Estimated by a model fitted to DFT

ML-r²SCAN+rVV10 gives RuAl(110)/Al-terminated 211 MAX-type Nb2AlC(0001) (remark: this method has passed no lab check, and failed one on pairs that react) a work of interfacial separation per unit area of 4.25 J/m^2. ML-r²SCAN+rVV10 predicts that the GeSe(100)/K2PtS2(001) interface has an interface separation energy of 0.34 J/m^2. ML-r²SCAN+rVV10 predicts that the ScGe(111)/BaWO4(101) interface (remark: this method failed a lab check: work of separation) has an interface separation energy of 0.72 J/m^2. ML-r²SCAN+rVV10 gives the Ag(111)/BaAgSb(0001) interface (remark: this method failed a lab check: work of separation) an interface separation energy of 0.68 J/m^2. ML-r²SCAN+rVV10 predicts that the Hf(10-11)/CoF2(101) interface (remark: this method failed a lab check: work of separation) has an interface separation energy of 3.08 J/m^2. ML-r²SCAN+rVV10 gives the Ag2SiO3(011)/ScPdSb(110) interface an interface separation energy of 2.31 J/m^2. ML-r²SCAN+rVV10 gives Pm-3m HfIr3(110) on P21/c MoO2(10-1) an interface separation energy of 2.8 J/m^2. ML-r²SCAN+rVV10 gives the MnTe(0001)/hexagonal MoTe2(0001) interface an interface separation energy of 0.23 J/m^2. ML-r²SCAN+rVV10 predicts that the Pt5Se4(001)/Rb2Se(110) interface (remark: this method failed a lab check: work of separation) has an interface separation energy of 0.66 J/m^2. ML-r²SCAN+rVV10 predicts that the Nb4O5(201)/NbP(101) interface has an interface separation energy of 2.58 J/m^2. ML-r²SCAN+rVV10 predicts that Pm-3m HoHg(100) on C2/m Ni3Sn4(001) has an interface separation energy of 2.76 J/m^2. ML-r²SCAN+rVV10 gives the ZrRu(110)/AgAlTe2(103) interface (remark: this method failed a lab check: work of separation) an interface separation energy of 2.18 J/m^2. ML-r²SCAN+rVV10 gives the Pd3Sn(111)/ScPd3(111) interface an interface separation energy of 3.53 J/m^2. ML-r²SCAN+rVV10 predicts that the ThRh3(110)/Pt2Si(112) interface has an interface separation energy of 4.41 J/m^2. ML-r²SCAN+rVV10 gives the Nb3Al2C(100)/Y2Ti2O7(100) interface (remark: this method failed a lab check: work of separation) an interface separation energy of 2.21 J/m^2. ML-r²SCAN+rVV10 predicts that P42/nmc Nb4O5(201) on P-3m1 SnSe2(0001) (remark: this method failed a lab check: work of separation) has an interface separation energy of 1.58 J/m^2. ML-r²SCAN+rVV10 predicts that the Rh2P(110)/BAs(110) interface (remark: this method failed a lab check: work of separation) has an interface separation energy of 2.07 J/m^2. ML-r²SCAN+rVV10 predicts that the TaNi2(001)/hexagonal NbN(10-10) interface has an interface separation energy of 3.05 J/m^2. ML-r²SCAN+rVV10 gives Fm-3m HfB12(111) on Fm-3m LaMg3(111) an interface separation energy of 4.25 J/m^2. ML-r²SCAN+rVV10 predicts that the Si2N2O(100)/LaYO3(001) interface has an interface separation energy of 3.25 J/m^2. ML-r²SCAN+rVV10 predicts that the Ni3Sn4(20-1)/Ru2Si(001) interface has an interface separation energy of 3.11 J/m^2. ML-r²SCAN+rVV10 gives the Ti2AlC(0001)/hexagonal MoS2(0001) interface (remark: this method failed a lab check: work of separation) an interface separation energy of 3.19 J/m^2. ML-r²SCAN+rVV10 gives the WSi2(001)/Nb3Au(100) interface an interface separation energy of 4.25 J/m^2. ML-r²SCAN+rVV10 gives the Cs(111)/Mg4Nb2O9(0001) interface (remark: this method failed a lab check: work of separation) an interface separation energy of 0.74 J/m^2.